{"formula": "P-3m1 Sb2Te(0001) on P63/mmc Mg(0001)", "xc": "ML-r2SCAN+rVV10", "remark": "this method failed a lab check", "ideal work of separation (W_sep) [J/m²]": 0.7}